Machine-learning estimates for real and hypothetical materials (not calculations)

Calculations on a-Si27Te51Se22 with ML-r²SCAN+rVV10 (remark: a learned potential made the glass) yield an E of 14.3 GPa. Calculations on amorphous La36Hf28Ti22Ba14 oxide with ML-r²SCAN+rVV10 (remark: a learned potential made the glass) yield an E of 87 GPa. Calculations on amorphous 60B2O3-40Ta2O5 (mol%) with ML-r²SCAN+rVV10 (remark: a learned potential made the glass) yield an E of 61 GPa. With ML-r²SCAN+rVV10, we obtain for a-Zr0.7Al0.3O1.255N0.396 (remark: a learned potential made the glass) an E of 149 GPa. With ML-r²SCAN+rVV10, we obtain for amorphous 30.9P2O5-56.1SiO2-12.9Y2O3 (mol%) (remark: a learned potential made the glass) an E of 61 GPa. Calculations on a-Ta20As29Se51 with ML-r²SCAN+rVV10 (remark: a learned potential made the glass) yield an E of 29.3 GPa. Calculations on amorphous Co75Fe12P13 with ML-r2SCAN (remark: a learned potential made the glass; the modulus is about 15% above a fully relaxed glass's) yield an E of 158 GPa. Calculations on a-As17Ge12Sn5Te66 with ML-r²SCAN+rVV10 (remark: a learned potential made the glass) yield an E of 20.7 GPa. Calculations on a-Ti64H36 (2.644 g/cm3) with ML-r²SCAN+rVV10 (remark: a learned potential made the glass) yield an E of 162 GPa. Calculations on amorphous 72.6HfO2-17.8B2O3-9.6La2O3 (mol%) with ML-r²SCAN+rVV10 (remark: a learned potential made the glass) yield an E of 111 GPa. Calculations on amorphous 57WO3-21.2Ta2O5-21.8BaO (mol%) with ML-r²SCAN+rVV10 (remark: a learned potential made the glass) yield an E of 43.6 GPa. With ML-r2SCAN, we obtain for W78Ta22 metallic glass (remark: a learned potential made the glass; the modulus is about 15% above a fully relaxed glass's) an E of 211 GPa. Calculations on a-B44Nb22Cu23P11 with ML-r2SCAN (remark: a learned potential made the glass; the modulus is about 15% above a fully relaxed glass's) yield an E of 185 GPa. With ML-r²SCAN+rVV10, we obtain for amorphous 41.8In2O3-32.6WO3-25.5SrO (mol%) (remark: a learned potential made the glass) an E of 75 GPa. Calculations on amorphous Ge37Si31Se23Te9 with ML-r²SCAN+rVV10 (remark: a learned potential made the glass) yield an E of 54 GPa. With ML-r²SCAN+rVV10, we obtain for amorphous Ge38Se19Te25S18 (remark: a learned potential made the glass) an E of 22.4 GPa.